Estimated by a model fitted to DFT

We ran estimated r2SCAN+rVV10 on MgCu2-type YNi2(100)/hexagonal Pt2B(0001) and found that its work of separation per unit area is 3.96 J/m2. When orthorhombic VB(111)/orthorhombic CoGe2(110) is calculated with estimated r2SCAN+rVV10, the work of separation per unit area is 3.8 J/m2. When CuZn(110) on a RuB2(110) (ruthenium diboride type) substrate is calculated with estimated r2SCAN+rVV10 (remark: this method has passed no lab check, and failed one on pairs that react), the interface separation energy is 3 J/m2. When R-3m PdCoO2(0001) on Im-3m W(110) is calculated with estimated r2SCAN+rVV10, the work of separation per unit area is 6.09 J/m2.